Estimates from a network trained on simulations for known or invented materials:

Calculations on non-crystalline aluminum tantalum silicon oxide (Al0.48Ta0.27Si0.25O1.895) with ML-r²SCAN+rVV10 (remark: a learned potential made the glass) yield a density ρ of 4.41 g/cm3. Calculations on a-Cu-Ni-Nb-Ti (40 at.% Ni, 10 at.% Nb and 8 at.% Ti, balance Cu) with ML-r2SCAN (remark: a learned potential made the glass) yield a density ρ of 8.58 g/cm3. With ML-r²SCAN+rVV10, we obtain for amorphous Sb51Ge43Mo6 oxide (remark: a learned potential made the glass) a density ρ of 4.93 g/cm3. With ML-r²SCAN+rVV10, we obtain for non-crystalline Ge-Al-Ga-O (cation ratio Ge:Al:Ga = 78:17:5) (remark: a learned potential made the glass) a density ρ of 3.67 g/cm3.